Surrogate-model predictions

Task: estimate the ML-predicted r2SCAN+rVV10 result for W2C (101) deposited on MgCl2 (0001) (remark: this method failed a lab check: work of separation).
Answer: work of separation 0.44 J/m²

Q: What does ML-predicted r2SCAN+rVV10 give for Fm-3m Mg2Sn(111) on R3m Sb2TeSe2(0001)?
A: The work of separation is 0.47 J/m².

Q: What does ML-predicted r2SCAN+rVV10 give for Y3Ge5 (010) deposited on RuAl (111)?
A: The work of separation is 4.04 J/m².

Task: estimate the ML-predicted r2SCAN+rVV10 result for cubic TaN (100) deposited on W2B (001).
Answer: work of separation 4.17 J/m²